Rough figures, taken from calculations and perturbed at random.

For a LaAlO₃/LaGaO₃ heterostructure, strained to LaGaO₃ (001), approximate dielectric-dependent hybrid + SOC gives the hole barrier from the first layer into the second as about 0.16 eV.
For ruthenium containing dissolved titanium at 650 kelvin, the segregation energy at the deepest site expected from approximate DFT-r2SCAN is about -0.20 eV.
Evaluating the transition level below conduction band (+1/0) for Zr on Si's site next to interstitial Li in α-quartz SiO2 (P3221) with approximate DFT-HSE06 gives about 1.8 eV.
Question: For GeS on ZrSe3 (remark: this method failed a lab check: barrier for holes), what is the hole barrier from the lower sheet into the upper in approximate r2SCAN+rVV10 with HSE06 band edges? Answer: -0.06 eV.
Approximate DFT-r2SCAN predicts the unrelaxed work of separation for CaCo/SiO₂ (remark: a learned potential made the glass) to be 2.4 J/m².
If you need the upper bound on the migration barrier (in all three dimensions) for Mnᵢ diffusion in hafnium zirconate (HfZrO₄) (Pc, ordered ferroelectric, net charge 0, unpaired electrons: 1) (remark: If the spin changes on the way, to 3 unpaired electrons, the barrier in r2SCAN could be as low as 1.76 eV; If the spin changes on the way, to 3 unpaired electrons, the barrier in HSE06 could be as low as 1.50 eV), approximate DFT-r2SCAN gives about 3.21 eV.
Approximate DFT-r2SCAN free energy of segregation to grain boundaries for boron in hexagonal close-packed cobalt at 500 K: -0.9 eV.
Here the transition level above valence band (+2/+1) for an O–O defect pair (O_F–O_F) in α-calcium difluoride is given by approximate DFT-r2SCAN as 1.38 eV.
Here the unrelaxed work of separation for 1L-PdSe₂ supported on RuAl(110) (remark: the sheet didn't stay whole) is given by approximate r2SCAN+rVV10 as 4.5 J/m².
When an InP₀.₆₈₇₅Sb₀.₃₁₂₅/CdSe heterostructure, strained to GaSb (110) is treated with approximate HSE06 + SOC, the hole barrier from the first layer into the second is 1.1 eV.
For Sb replacing Si at site 1, coordinated by 4 Ti and 3 Ge, in the amorphous layer of an a-Ti₀.₆₂(Si,Ge)0.38/Si₀.₅Ge₀.₅ contact (sample 3), approximate r2SCAN (VASP, unrelaxed) gives the shift of the electron barrier as about -0.08 eV.
Note that the approximate HSE06 + SOC segregation energy from the bulk for the Al impurity occupying Si site 1 in layer 2 of an amorphous Ti₀.₅₀(Si,Ge)0.50 contact to Si₀.₅Ge₀.₅ (2 Ge and 2 Si neighbors, wide sample 7) is about -0.96 eV.
